# A fitted model's guesses (not first-principles results)

Crystal & Method & Remark & Reversible work per unit area to separate the interface into two free surfaces [J/m²] \\
\hline
Rh (001) coating on rock salt-structured ZrC (110) & ML-r²SCAN+rVV10 & this method failed a lab check & 5.05 \\
Ta (110) coating on delafossite-structured PdCoO$_2$ (01$\bar{1}$2) & ML-r²SCAN+rVV10 & this method failed a lab check & 4.10 \\
CuPd (110) coating on spinel-structured ZnGa$_2$O$_4$ (001) & ML-r²SCAN+rVV10 & this method failed a lab check & 1.34 \\
CuZn (110) coating on TiO$_2$ (100) (rutile type) & ML-r²SCAN+rVV10 & this method failed a lab check & 0.62 \\
Ga(010) on Al-ended Ti2AlC(0001) (211 MAX structure) & ML-r²SCAN+rVV10 & this method failed a lab check & 2.06 \\
In(101) on Ti2N(110) (anti-rutile structure) & ML-r²SCAN+rVV10 & this method failed a lab check & 2.59 \\
Ag (001) coating on Ru-ended caesium chloride-structured RuSi (111) & ML-r²SCAN+rVV10 & this method failed a lab check & 2.34 \\
Ni (001) coating on rock salt-structured NbC (001) & ML-r²SCAN+rVV10 & this method failed a lab check & 3.45 \\